Surrogate-model predictions

Formula; Symmetry; System; Theory; Remark; Result
HfZrO4; Pc; single F atom replacing O and the O_Zr substitutional defect on neighbouring sites, an ordered alloy; surrogate HSE06; shallow levels aren't counted; -5/-6 level, VBM-referenced 5.34 eV
monoclinic HfO2; P21/c; interstitial H atom and substitutional Te on the O site on neighbouring sites; ML-predicted HSE06; shallow levels aren't counted; transition level for +1/-1 relative to the VBM 4.03 eV
wurtzite BeO; P63mc; one Fe atom in place of a host Be atom directly beside the Ge_Be substitutional defect; ML-HSE06; shallow levels aren't counted; thermodynamic +3/+2 level above the valence band 1.95 eV
bixbyite In2O3; Ia-3; one Si atom in place of a host In atom and Na at a site normally held by In side by side; ML-predicted HSE06; shallow levels aren't counted; location of ε(+1/0) above the valence band edge 0.77 eV
rhombohedral LaAlO3; R-3c; Zr at a La site beside a Si_O substitution; ML-HSE06; shallow levels aren't counted; +7/+5 ionization level above the VBM 1.81 eV
β-Ga2O3; -; Fe_Ga-Sb_Ga pair; ML-estimated HSE06; shallow levels aren't counted; transition level above valence band (+1/0) 3.71 eV
2H-AlN; -; N at an interstitial site paired with one Te atom in place of a host N atom at nearest-neighbour distance; ML-HSE06; shallow levels aren't counted; thermodynamic charge transition level (+4/+3) from the valence band 0.23 eV
diamond cubic Si; -; 1NN complex of substitutional Au on the Si site with the Pt_Si substitutional defect; ML-estimated HSE06; shallow levels aren't counted; ε(+1/0) − E_V 0.31 eV
Ge-I; -; P on the Ge sublattice and an extra Li atom between lattice sites on neighbouring sites; ML-HSE06; shallow levels aren't counted; ε(+2/0) above the valence band maximum 0.55 eV
crystalline InGaZnO4, with Ga and Zn ordered in rows; -; nearest-neighbor pair of Y on the In site and Mn substituting for In; ML-predicted HSE06; shallow levels aren't counted; thermodynamic +2/+1 level above the valence band 0.25 eV
2H-WS2; P63/mmc; nearest-neighbour configuration of the Sc_W substitutional defect and Si substituting for W; surrogate HSE06; shallow levels aren't counted; -1/-2 ionization level above the VBM 0.62 eV
h-BN; P63/mmc; Ba atom occupying a B site paired with a Cu atom occupying a B site; surrogate HSE06; shallow levels aren't counted; -1/-2 level, VBM-referenced 3.34 eV
4H-SiC; -; nearest-neighbour pair of the Au_Si substitutional defect and As occupying one Si site; estimated HSE06; shallow levels aren't counted; ε(+1/0) − E_V 0.45 eV
orthorhombic Si2N2O; -; Cd_Si substitution next to interstitial H; ML-HSE06; shallow levels aren't counted; +1/0 ionization level above the VBM 0.31 eV
2H-WSe2; P63/mmc; Sc in place of one W atom next to a vacant W site; surrogate HSE06; shallow levels aren't counted; thermodynamic -1/-2 level above the valence band 0.8 eV
HfSiO4; I41/amd; nearest-neighbor pair of Y on the Hf site and Na on the Si site; ML-predicted HSE06; shallow levels aren't counted; transition level above valence band (+2/+1) 0.1 eV
β-Si3N4; P63/m; nearest-neighbour pair of Ag occupying one Si site and the Lu_Si substitutional defect; estimated HSE06; shallow levels aren't counted; transition level above valence band (+1/0) 0.16 eV
monoclinic ZrO2; -; extra, interstitial chlorine atom next to an extra, interstitial fluorine atom; ML-HSE06; shallow levels aren't counted; thermodynamic -1/-2 level above the valence band 3.75 eV
alpha-Al2O3; R-3c; nearest-neighbour pair of an extra C atom between lattice sites and a single Fe interstitial; estimated HSE06; shallow levels aren't counted; transition level for 0/-1 relative to the VBM 5.47 eV
MgO; Fm-3m; N on the O sublattice immediately neighbouring a single Cl atom replacing O; ML-predicted HSE06; shallow levels aren't counted; +4/+2 charge-state transition energy above the VBM 0.09 eV
rutile GeO2; -; Na on the Ge sublattice and the V_O defect side by side; estimated HSE06; shallow levels aren't counted; E(+1/0) − E_VBM 0.71 eV
quartz (SiO2); P3_221, #154; defect pair of a vanadium interstitial defect and a sodium interstitial defect; ML-HSE06; shallow levels aren't counted; ε(0/-) − Ev 7.59 eV
wurtzite ZnO; -; complex of an extra Fe atom between lattice sites and an extra Li atom between lattice sites at nearest-neighbour separation; ML-estimated HSE06; shallow levels aren't counted; +3/+2 ionization level above the VBM 0.88 eV
cuprite Cu2O; -; Na at a site normally held by Cu in the first coordination shell of interstitial Be; estimated HSE06; shallow levels aren't counted; +1/0 charge-state transition energy above the VBM 1.49 eV
bixbyite Y2O3; -; S_O substitution beside Ge on the Y site; ML-estimated HSE06; shallow levels aren't counted; ε(-1/-2) referenced to the valence band edge 5.07 eV
rutile SnO2; P42/mnm; substitutional Ta on the Sn site and an interstitial F atom on neighbouring sites; ML-estimated HSE06; shallow levels aren't counted; energy of the +1/0 transition above the valence band top 0.63 eV
2H-MoS2; P63/mmc; complex of the Cl interstitial and K on the Mo sublattice at nearest-neighbour separation; ML-estimated HSE06; shallow levels aren't counted; ε(0/-1) above the valence band maximum 0.51 eV
wurtzite GaN; P63mc; nearest-neighbor pair of a gallium interstitial and yttrium at a gallium site; surrogate HSE06; shallow levels aren't counted; transition level above valence band (+1/-1) 3.1 eV
zinc-blende ZnTe; -; complex of C substituting for Te and Sb substituting for Zn; estimated HSE06; shallow levels aren't counted; -1/-2 thermodynamic level (from VBM) 2.01 eV
zinc-blende InP; F-43m; As on In's site next to Ta on In's site; surrogate HSE06; shallow levels aren't counted; E(+1/0) − E_VBM 1.2 eV
tetragonal SrTiO3; I4/mcm; Si substituting for Sr paired with Cd at a site normally held by Ti at nearest-neighbour distance; ML-HSE06; shallow levels aren't counted; transition level for +2/0 relative to the VBM 0.8 eV